Machine-learning estimates, not calculations

At the ML-r²SCAN+rVV10 level, Rh(111) on top of AgInS2(101) (remark: this method failed a lab check: work of separation) shows a work of separation of 2.11 J/m^2. At the ML-r²SCAN+rVV10 level, CoGa3(100) on top of Li(110) shows a work of separation of 1.96 J/m^2. According to ML-r²SCAN+rVV10, Ta2C(10-10) on top of W2C(010) has a work of separation of 5.79 J/m^2. According to ML-r²SCAN+rVV10, Ta2Ni(110) on top of ZrC(100) has a work of separation of 3.59 J/m^2. At the ML-r²SCAN+rVV10 level, Nb2GaC(0001) on top of SrCuAs(10-12) (remark: this method failed a lab check: work of separation) shows a work of separation of 2.57 J/m^2. At the ML-r²SCAN+rVV10 level, TaRu(101) on top of YZn(110) shows a work of separation of 3.26 J/m^2. At the ML-r²SCAN+rVV10 level, TiN(100) on top of TiO(201) shows a work of separation of 2.25 J/m^2. According to ML-r²SCAN+rVV10, P63/mmc Co(0001) on P63/mmc PtSn(10-11) has a work of separation of 3.2 J/m^2.